Machine-learning estimates, not calculations

{"formula": "monoclinic HfO2", "case": "complex of a lithium interstitial and an extra, interstitial sodium atom", "xc": "ML-estimated HSE06", "remark": "shallow levels aren't counted", "depth of the +2/0 level below the CBM [eV]": 0.63}